Machine-learning estimates for possibly hypothetical materials (not calculations)

largely disordered Mo₃Ru/a-HfO₂ stack, with 2 O/nm² at the interface / ML-r2SCAN meta-GGA (remark: a learned potential made the glass) / work of adhesion W_ad for rigid separation 2.98 J m⁻²
largely disordered TaZn/a-Al₂O₃ stack, with 4.5 O/nm² at the interface / ML-r2SCAN meta-GGA (remark: a learned potential made the glass) / work of adhesion W_ad for rigid separation 2.61 J m⁻²
V₃Nb/a-Al₂O₃ stack / ML-r2SCAN meta-GGA (remark: a learned potential made the glass) / work of adhesion W_ad for rigid separation 3.11 J m⁻²
AuBe/a-Al₂O₃ stack, with 4.5 O/nm² at the interface / ML-r2SCAN meta-GGA (remark: a learned potential made the glass) / work of adhesion W_ad for rigid separation 3.54 J m⁻²